Calculated results with some random noise added

With approximate HSE06, we obtain for V_Sb-Si_Sb in zincblende GaSb (remark: Si_Sb–v_Sb(-2) can rearrange into a lower defect; the host may rearrange around Si_Sb–v_Sb(-2); Si_Sb–v_Sb can rearrange into a lower defect; v_Sb(-1) can rearrange into a lower defect; v_Sb can rearrange into a lower defect) a binding energy of the complex for Si_Sb^-1 + V_Sb^-1 → (Si_Sb–V_Sb)^-2 (isolated defects minus complex) of 0.02 eV. Calculations on O_i-B_Si in 4H-SiC with approximate HSE06 (remark: B_Si–O_i can rearrange into a lower defect) yield a binding energy of the complex for B_Si^-1 + O_i^+1 → (B_Si–O_i)^0 (isolated defects minus complex) of 1.78 eV. Calculations on Mg on C's site next to P on C's site in C [Fd-3m] with approximate HSE06 yield a binding energy of the complex for neutral defects (isolated defects minus complex) of 4.36 eV. Calculations on Al on Si's site next to F on O's site in ZrSiO4 [I41/amd] with approximate HSE06 yield a binding energy of the complex for Al_Si^-1 + F_O^0 → (Al_Si–F_O)^-1 (isolated defects minus complex) of 1.21 eV. Calculations on C on O's site next to C on O's site in monoclinic ZrO2 [P21/c] with approximate HSE06 (remark: a level of C_O–C_O may be missing) yield a binding energy of the complex for neutral defects (isolated defects minus complex) of 5.05 eV. Calculations on F_O-As_Si in alpha-quartz SiO2 [P3221, trigonal] with approximate HSE06 yield a binding energy of the complex for As_Si^+1 + F_O^+1 → (As_Si–F_O)^+2 (isolated defects minus complex) of -0.95 eV. With approximate HSE06, we obtain for V_Ga-Zn_Ga in 3C-GaP (remark: Zn_Ga–v_Ga(0) can rearrange into a lower defect; the host may rearrange around Zn_Ga–v_Ga(0); Zn_Ga–v_Ga can rearrange into a lower defect; v_Ga can rearrange into a lower defect) a binding energy of the complex for Zn_Ga^-1 + V_Ga^0 + h⁺ → (Zn_Ga–V_Ga)^0 (isolated defects minus complex) of 0.97 eV. Calculations on H_i-Si_As in cubic BAs [F-43m, cubic] with approximate HSE06 yield a binding energy of the complex for Fermi energy at mid-gap (isolated defects minus complex) of 1.61 eV.